According to ML-r²SCAN+rVV10, a film of ZnAl2Te4(100) on B6As(10-11) (remark: this method failed a lab check) has a work of separation of 1.41 J m-2.